Machine-learning estimates, not calculations

Crystal	Theory	Remark	W_sep [J m-2]
cubic rhodium(100)/tetragonal Cu2CdGeTe4(001)	surrogate r2SCAN+rVV10	this method failed a lab check: work of separation	2.83
cubic bismuth ruthenate (110)/hafnium oxide (110) (Pca21)	surrogate r2SCAN+rVV10	this method failed a lab check: work of separation	2.97
Ce(111) on LiCl(001) (rock salt structure)	surrogate r2SCAN+rVV10	this method failed a lab check: a work of adhesion's change between two substrates	0.49
cubic aluminum(100)/orthorhombic Bi2TeO6(110)	surrogate r2SCAN+rVV10	this method failed a lab check: work of separation	3.99
trigonal nickel ditelluride (0001)/tetragonal Hf5Te4(110)	surrogate r2SCAN+rVV10	-	0.86
cubic Mo3Ga(110)/monoclinic zirconium trisulfide (001)	surrogate r2SCAN+rVV10	this method failed a lab check: work of separation	2.28
orthorhombic Hf3AlN(001)/orthorhombic zirconium digermanide (021)	surrogate r2SCAN+rVV10	-	2.83
Pnma Co2Si(001) on I-42d SiO2(001)	surrogate r2SCAN+rVV10	this method failed a lab check: work of separation	1.86
cubic silver(110)/cubic Mo3Ga(111)	surrogate r2SCAN+rVV10	-	2.89
orthorhombic AuSn4(001)/cubic zirconium nitride (100)	surrogate r2SCAN+rVV10	-	1.22
P-3m1 ZrS2(0001) on C2/m AlNbO4(20-1)	surrogate r2SCAN+rVV10	-	0.24
cubic molybdenum(100)/hexagonal cobalt(10-11)	surrogate r2SCAN+rVV10	-	4.55
I-42d AgGaTe2(110) on P42/mnm FeF2(101)	surrogate r2SCAN+rVV10	-	0.43
orthorhombic lanthanum gallate (001)/cubic gallium nitride (110)	surrogate r2SCAN+rVV10	-	2.49
hexagonal beryllium(0001)/cubic TmMg(110)	surrogate r2SCAN+rVV10	-	2.71
hexagonal SrAg5(10-10)/hexagonal nickel nitride (10-11)	surrogate r2SCAN+rVV10	-	2.62